| Formula | Symmetry | System | Method | Remark | Charge-state transition level (0/-1) referenced to the VBM [eV] |
|---|---|---|---|---|---|
| Cu<sub>2</sub>CdSiTe<sub>2</sub>Se<sub>2</sub> | Fmm2 | Li incorporated on the Cd sublattice (Li<sub>Cd</sub>) | ML-hybrid DFT (HSE06) | further charges may be stable | 0.04 |
| chalcopyrite BeSnP<sub>2</sub> | - | Cu incorporated on the Be sublattice (Cu<sub>Be</sub>) | ML-r²SCAN with HSE06 band edges | further charges may be stable | 0.37 |
| YZn3N3 | P63/mmc | Mg on Y's site | ML-r²SCAN with HSE06 band edges | further charges may be stable | 0.02 |
| Bi<sub>2</sub>AsS<sub>2</sub> | C2/m | P incorporated on the S sublattice (P<sub>S</sub>) | ML-r²SCAN+rVV10 with HSE06 band edges | further charges may be stable | 0.00 |
| Ca<sub>6</sub>Sb<sub>2</sub>AsP | P2<sub>1</sub>/c | Ge incorporated on the As sublattice (Ge<sub>As</sub>) | ML-hybrid DFT (HSE06) | further charges may be stable | 0.73 |
| half-Heusler DyPdBi | - | H at an interstitial site (H<sub>i</sub>) | ML-r²SCAN with HSE06 band edges | further charges may be stable; 4f levels left out | 0.00 |
| Rb<sub>2</sub>Zn<sub>5</sub>As<sub>4</sub> | Cmcm | As antisite on the Zn site (As<sub>Zn</sub>) | ML-r²SCAN+rVV10 with HSE06 band edges | further charges may be stable | 0.47 |
| melilite-type barium magnesium disilicate | - | Al incorporated on the Si sublattice (Al<sub>Si</sub>) | ML-hybrid DFT (HSE06) | further charges may be stable | 1.34 |
| Ba<sub>2</sub>InO<sub>3</sub>F | P4/nmm | K incorporated on the Ba sublattice (K<sub>Ba</sub>) | ML-r²SCAN with HSE06 band edges | further charges may be stable | 0.43 |
| Al<sub>4</sub>SnSe<sub>7</sub> | Pc | Mg incorporated on the Al sublattice (Mg<sub>Al</sub>) | ML-hybrid DFT (HSE06) | further charges may be stable | 0.63 |
| selenium (Se) | P3<sub>1</sub>21 | substitutional Cl dopant (Cl<sub>Se</sub>) | ML-hybrid DFT (HSE06) | further charges may be stable | 0.93 |
| Cu<sub>2</sub>HgGeTe<sub>4</sub> | Pmn2<sub>1</sub> | Cu antisite on the Hg site (Cu<sub>Hg</sub>) | ML-DD-RSH-CAM | further charges may be stable | 0.01 |
| Ga<sub>3</sub>PTe<sub>3</sub> | Cc | Te antisite on the P site (Te<sub>P</sub>) | ML-r²SCAN+rVV10 with HSE06 band edges | further charges may be stable | 0.87 |
| Ag<sub>2</sub>CdSiTeSe<sub>3</sub> | Cm | Ge incorporated on the Si sublattice (Ge<sub>Si</sub>) | ML-r²SCAN+rVV10 with HSE06 band edges | further charges may be stable | 1.28 |
| MgHgZn2Se4 | I-42m | Li on Hg's site | ML-r²SCAN+rVV10 with HSE06 band edges | further charges may be stable | 0.16 |
| Pr5Si2O8(SeO3)3F | P-1 | interstitial H | ML-r²SCAN with HSE06 band edges | further charges may be stable; 4f levels left out | 3.39 |
| AgZnAlTe3 | Cm | Mn on Te's site | ML-DD-RSH-CAM | further charges may be stable | 0.69 |
| Ca<sub>3</sub>Al<sub>3</sub>As<sub>4</sub>P | P2<sub>1</sub> | As vacancy (V<sub>As</sub>) | ML-DD-RSH-CAM | further charges may be stable | 1.56 |
| Dy<sub>2</sub>ZnS<sub>4</sub> | Pnma | Zn antisite on the Dy site (Zn<sub>Dy</sub>) | ML-r²SCAN with HSE06 band edges | further charges may be stable; 4f levels left out | 0.64 |
| Al<sub>2</sub>SbP | P-4m2 | Ge incorporated on the P sublattice (Ge<sub>P</sub>) | ML-r²SCAN+rVV10 with HSE06 band edges | further charges may be stable | 0.17 |
| Li<sub>3</sub>NSeO<sub>3</sub> | R3c | O interstitial (O<sub>i</sub>) | ML-hybrid DFT (HSE06) | further charges may be stable | 3.26 |
| Cu2CdGeTe2S2 | P212121 | Te vacancy | ML-DD-RSH-CAM | further charges may be stable | 1.21 |
| SrCaTeSe | Pmmn | Sb incorporated on the Te sublattice (Sb<sub>Te</sub>) | ML-hybrid DFT (HSE06) | further charges may be stable | 0.92 |
| La<sub>3</sub>BeAlS<sub>7</sub> | P6<sub>3</sub> | La antisite on the Be site (La<sub>Be</sub>) | ML-r²SCAN with HSE06 band edges | further charges may be stable | 2.90 |
| HgMg3Se4 | P-43m | Hg on Se's site | ML-r²SCAN with HSE06 band edges | further charges may be stable | 2.47 |
| Ga7AlAs8 | F-43m | Mg on Al's site | ML-r²SCAN with HSE06 band edges | further charges may be stable | 0.03 |
| BaGa(LuO<sub>3</sub>)F<sub>2</sub> | P6<sub>3</sub>/m | Ga vacancy (V<sub>Ga</sub>) | ML-r²SCAN with HSE06 band edges | further charges may be stable | 1.85 |
| GaYN<sub>2</sub> | I-42d | N vacancy (V<sub>N</sub>) | ML-r²SCAN with HSE06 band edges | further charges may be stable | 2.76 |
| ScSb3Te6 | R-3m | C on Te's site | ML-r²SCAN+rVV10 with HSE06 band edges | further charges may be stable | 0.11 |
| InGaO<sub>3</sub> | R-3 | C incorporated on the O sublattice (C<sub>O</sub>) | ML-r²SCAN with HSE06 band edges | further charges may be stable | 2.96 |
| GeSeS | P21/c | Br on S's site | ML-r²SCAN+rVV10 with HSE06 band edges | further charges may be stable | 1.67 |